Ca2IrPd3Sb4 [P-4m2] was studied in ML-r2SCAN, where its atomic volume equals 22 Å³ per atom.